Estimates for ideal, clean interfaces

Within ML-predicted r2SCAN+rVV10, Pnma BaBr2(100) on Fm-3m RbI(100) is found to have a work of interfacial separation of 0.3 J/m².

P6/mmm NbAu2(10-11) deposited on P6222 NbSi2(10-10) was studied in ML-predicted r2SCAN+rVV10, where its work of interfacial separation equals 3.2 J/m².

Pa-3 PdSb2(111) deposited on Fd-3m HfMo2(111) was studied in ML-predicted r2SCAN+rVV10, where its work of interfacial separation equals 4.2 J/m².

Fm-3m TbAs(100) deposited on Fm-3m Pb(111) was studied in ML-predicted r2SCAN+rVV10, where its work of interfacial separation equals 0.7 J/m².

Within ML-predicted r2SCAN+rVV10, I4/mcm Zr2Si(101) deposited on P63/mmc Ti2AlN(0001) is found to have a work of interfacial separation of 3.7 J/m².

Within ML-predicted r2SCAN+rVV10, P-3m1 CaO2H2(0001) on R3m InSe(0001) is found to have a work of interfacial separation of 0.2 J/m².

Within ML-predicted r2SCAN+rVV10, I4/mcm CoSn2(101) deposited on P63/mmc La(0001) is found to have a work of interfacial separation of 2.5 J/m².

Pm-3m ZrRh3(100) deposited on Pbca ZnSb(100) was studied in ML-predicted r2SCAN+rVV10 (remark: this method failed a lab check: work of separation), where its work of interfacial separation equals 3.1 J/m².

Pnma NdRhO3(001) deposited on Pm-3m RbAu(110) was studied in ML-predicted r2SCAN+rVV10, where its work of interfacial separation equals 1.3 J/m².

Within ML-predicted r2SCAN+rVV10, the Ga(010)–delafossite-type PtCoO2(01−12) interface (remark: this method has passed no lab check, and failed one on pairs that react) is found to have a work of separation (WoS) of 2.3 J/m².

Within ML-predicted r2SCAN+rVV10, P-3m1 HfTe2(0001) deposited on Fm-3m K2PdCl6(111) (remark: this method failed a lab check: work of separation) is found to have a work of interfacial separation of 0.3 J/m².

Pm-3m NbIr3(110) deposited on R-3c LaCuO3(01-12) was studied in ML-predicted r2SCAN+rVV10, where its work of interfacial separation equals 4.8 J/m².

Within ML-predicted r2SCAN+rVV10, Fm-3m Al(100) on P63/mmc K3Bi(10-10) (remark: this method failed a lab check: work of separation) is found to have a work of interfacial separation of 0.5 J/m².

Within ML-predicted r2SCAN+rVV10, I-43d Y2C3(100) deposited on Cmc21 Cs2Se3(010) (remark: this method failed a lab check: work of separation) is found to have a work of interfacial separation of 1.4 J/m².

Within ML-predicted r2SCAN+rVV10, the CuZn(110)–MoN-terminated δ-MoN-type MoN(11−20) interface (remark: this method has passed no lab check, and failed one on pairs that react) is found to have a work of separation (WoS) of 2.6 J/m².

Cmce Ga(111) on P63/mmc AuSn(10-10) was studied in ML-predicted r2SCAN+rVV10, where its work of interfacial separation equals 1.4 J/m².

Pmmn CuTe(001) deposited on P-3m1 SrMg2Sb2(0001) was studied in ML-predicted r2SCAN+rVV10 (remark: this method failed a lab check: work of separation), where its work of interfacial separation equals 0.4 J/m².

Im-3m K(100) deposited on P-3m1 Er2O2Se(0001) was studied in ML-predicted r2SCAN+rVV10 (remark: this method failed a lab check: work of separation), where its work of interfacial separation equals 0.6 J/m².

R-3m KDyS2(10-14) deposited on F-43m ZnSe(110) was studied in ML-predicted r2SCAN+rVV10, where its work of interfacial separation equals 0.6 J/m².

the Tl(0001)–Ca-terminated orthorhombic perovskite-type CaTiO3(010) interface was studied in ML-predicted r2SCAN+rVV10 (remark: this method failed a lab check: a work of adhesion's change between two substrates), where its work of separation (WoS) equals 0.5 J/m².

Within ML-predicted r2SCAN+rVV10, I4/mmm In(101) deposited on P4/mbm V3B2(201) is found to have a work of interfacial separation of 2.4 J/m².

Fddd Sc2Se3(001) deposited on P-4m2 AlInP2(112) [zincblende (110)] was studied in ML-predicted r2SCAN+rVV10, where its work of interfacial separation equals 1.2 J/m².

Within ML-predicted r2SCAN+rVV10, P63/mmc TaS2(0001) on Fm-3m Rb2O(100) (remark: this method failed a lab check: work of separation) is found to have a work of interfacial separation of 0.7 J/m².

Within ML-predicted r2SCAN+rVV10, P-31m Ta2N(10-10) deposited on Pnma NiSi(001) is found to have a work of interfacial separation of 4 J/m².

P42/mnm Ti2N(110) deposited on Imma Ca3GeO(121) was studied in ML-predicted r2SCAN+rVV10 (remark: this method failed a lab check: work of separation), where its work of interfacial separation equals 2 J/m².

Within ML-predicted r2SCAN+rVV10, Pm-3m ScAl3(111) deposited on R-3m B13C2(0001) is found to have a work of interfacial separation of 3.6 J/m².

Within ML-predicted r2SCAN+rVV10, Fm-3m NbN(100) on Immm V3B4(112) is found to have a work of interfacial separation of 3 J/m².

P21212 Pd7Se4(010) deposited on P4/mmm MnPt(110) was studied in ML-predicted r2SCAN+rVV10, where its work of interfacial separation equals 2.6 J/m².

P-3m1 Ta2C(10-10) deposited on F-43m BAs(100) was studied in ML-predicted r2SCAN+rVV10 (remark: this method failed a lab check: work of separation), where its work of interfacial separation equals 4.1 J/m².

Fm-3m Li3Sb(100) on Pnma BeAl2O4(010) was studied in ML-predicted r2SCAN+rVV10, where its work of interfacial separation equals 1.7 J/m².

P6322 Ni3N(0001) deposited on Pnma SnS(100) was studied in ML-predicted r2SCAN+rVV10 (remark: this method failed a lab check: work of separation), where its work of interfacial separation equals 1.7 J/m².

Within ML-predicted r2SCAN+rVV10, P-3m1 NiTe2(0001) on P63/mmc InGaO3(0001) (remark: this method failed a lab check: work of separation) is found to have a work of interfacial separation of 0.3 J/m².